crystal  space group  system  theory  remark  result
Ba2Cd20Mg3O25  Cmcm  -  ML-r2SCAN and HSE06  -  εs 19.5
silver aluminate (AgAlO2)  R-3m  at 300 K  ML-r2SCAN+U  -  isotopically pure κph 46 W/(m·K)
CdCl4IRb3  C2/m  -  ML-r2SCAN+rVV10  -  bulk modulus B0 17.3 GPa
zirconia/Rh3Os interface  -  -  ML-DFT-r2SCAN  a learned potential made the glass  unrelaxed W_sep 1.79 J m⁻²
Au7MgZn4  P-1  -  ML-DFT-r2SCAN  -  E_f -0.24 eV per atom
HfSiS–single-layer WSSe (Se side down) interface  -  -  ML-r2SCAN+rVV10  -  unrelaxed work of adhesion 0.30 J m⁻²
β-Al1.5Ga0.5O3/β-Al0.75Ga1.25O3 heterojunction grown on β-In0.25Ga1.75O3(010)  -  -  an ML model of a dielectric-dependent hybrid with spin–orbit coupling  this method failed a lab check  VBO (first layer relative to the second layer) -0.15 eV
B0.94C0.06 glass (2.266 g/cc)  -  -  ML-DFT-r2SCAN  a learned potential made the glass  low-frequency dielectric constant 16.7
AgFe3N20O56  P1  -  ML-r2SCAN+rVV10  -  bulk modulus B0 17.0 GPa
magnesium sulfide (MgS)  R3m  F substituting for S (FS)  ML-DFT-HSE06  further charges may be stable  transition level ε(1-/0) measured from the VBM 3.94 eV
hafnium diselenide (0001) [P-3m1]/NaHoS2(0001) [R-3m] heterojunction  -  -  ML-r2SCAN+rVV10 with HSE06 band edges  4f levels left out  VBO (film relative to the substrate) -0.60 eV
AgAlP2Se6  C2  -  ML-r2SCAN+rVV10  -  electron effective mass m* 0.251 m₀
ordered ZnTe0.25S0.75  Pmm2  -  ML-r2SCAN+rVV10  -  electron effective mass m* 0.190 m₀
Co2HfIr  Fm-3m  -  ML-BEEF-vdW  -  E_f -0.37 eV per atom
amorphous SiO2/HfO2 gate stack with 50% Y–50% V oxide dipole layer  -  -  ML-DFT-r2SCAN  a learned potential made the glass; this method failed a lab check; the HfO2 is largely crystalline  ΔVth -0.239 V
Cs2CuGaLi2Se4  P-1  -  ML-DFT-r2SCAN  -  shear modulus μ 12.7 GPa